The following values are all machine-learning estimates of the named functional's results, rather than calculations or measurements. Some random noise has been added.

System: Se on the Si sublattice in the interfacial region of Zr (hcp)/Si(111) (remark: an idealized interface); functional: ML-r2SCAN; segregation energy per atom (most stable interface position minus a position inside the semiconductor): about -2.7 eV.
For the relaxed separation work for Au(001) deposited over 13.3 atoms/nm² of C on rhombohedral trifluoride-type AlF3(01-12) (remark: this method failed a lab check: a work of adhesion's change between two substrates), the ML-r2SCAN+rVV10 value is 0.2 J/m2.
Here the work of separation (relaxed separated slabs minus the joined interface, per unit area, with the impurity on its preferred side) for rock salt-type TaN(001) coated with Ag(111), with 0.62 ML of N at the boundary (remark: not checked against measurements) is given by ML-r2SCAN as about 0.5 J/m2.
Property: interstitial detachment energy (cost of moving the added interstitial far from the cluster, all species neutral); system: one Zr atom in an interstitial position added to a vacancy with three Mg on neighbouring lattice sites in silicon; ML-HSE06 value: 1.9 eV.
Within the ML-HSE06 approximation, the pair binding energy (energy of the isolated neutral defects minus that of the neutral pair) for the nearest-neighbour configuration of the Ni adatom and the H_Se substitutional defect in monolayer WSe2 takes the value about 2.1 eV.
Estimated work of adhesion (energy per area to part the interface into relaxed surfaces, leaving the impurity where the energy is lower) for the TiAl(101)/polar orthorhombic hafnia-type HfO2(110) stack with an amount of Mn equivalent to 0.60 ML between the layers (remark: not checked against measurements) (ML-r2SCAN): 2.0 J/m².
The ML-HSE06 prediction for the defect-defect binding energy of fluorite CaF2 with an interstitial W atom sitting right next to an empty Ca lattice site (remark: all defects neutral) is 11.53 eV.
At the ML-HSE06 level, the neutral-state binding energy for the V_Be defect in wurtzite BeO after capturing the Cr_i defect is 12.57 eV.
Modelling a substitutional In atom placed at the Y3Si5-on-Ge(110) interface (remark: an idealized interface) with ML-r2SCAN, one finds that the interfacial segregation energy (energy at the preferred interface site, taking the semiconductor interior as zero) is -0.63 eV.
Method: ML-HSE06; property: binding energy (separated minus paired, all defects neutral); structure: a defect pair in LaAlO3 (R-3c) with one Cu atom in an interstitial position next to Mo at a site normally held by La; value: about 2.8 eV.
ML-HSE06 | Nb occupying one Si site as a nearest neighbour of a single B interstitial in Si | pair binding energy (neutral charge states, negative if unbound) | 2.1 eV
[ML-r2SCAN] The solute segregation energy (energy with the dopant at its preferred interface site less that with it in the semiconductor) for C occupying one Si site placed at the CoAl-on-Si(001) interface (remark: an idealized interface) is about -0.33 eV.
The ML-HSE06 result for the pair dissociation energy (energy needed to split the neutral pair into isolated neutral defects) of a single C interstitial adjacent to substitutional P on the In site in In2O3 is 0.91 eV.
If ML-HSE06 is used for the Mn_i defect with one W atom in place of a host Ga atom as its nearest neighbour in InGaZnO4 (remark: all defects neutral), the resulting pair binding energy is 0.4 eV.
Here the film-substrate work of separation (including relaxation, with the impurity remaining on the surface where it is more stable) for the Ir(111)/B-ended aluminium diboride-type VB2(0001) junction incorporating C at 1/3 monolayer coverage (remark: not checked against measurements) is given by ML-r2SCAN as 2.1 J/m².
Modelling the nearest-neighbour pair of Y at a site normally held by Si and the Cu_Si substitutional defect in Si with ML-HSE06, one finds that the binding energy (neutral pair relative to its separate neutral parts, positive if bound) is 2.32 eV.
When Ga on the Si sublattice at the buried interface of Ni-covered SiGe(110) (remark: an idealized interface) is treated with ML-r2SCAN, the best-site segregation energy (interface minus semiconductor interior) is -0.6 eV.
[ML-r2SCAN] The relaxed work of separation (cost per unit area of detaching the film, with the impurity on the more favourable face) for the Cu(111)-on-TiN(001) (rock salt structure) interface carrying 0.38 ML of P (remark: not checked against measurements) is 0.5 J/m².
